# Machine-learning estimates for possibly hypothetical materials (not calculations)

Formula	Space group	Method	Result
hexagonal Pt₂Ge(112̄1) covered by hexagonal MoSe₂(0001)	-	ML-r2SCAN+rVV10	shortest distance across the interface 2.53 Å
Br29 Cl6 Cu4 Fr9 Ti6	Cmc2₁, #36	ML-DFT-HSE06	index of refraction (n) 1.91
Eu2 La8 Mg3 Pd3 Pt3	P6₃mc, #186	ML-DFT-r2SCAN	spectral reflectance R(λ) at 650 nm 61.5 %
Cs1 Mg4 Mo1	Pmma, #51	ML-DFT-r2SCAN	smallest eigenvalue of the unscreened plasma frequency tensor 1.79 eV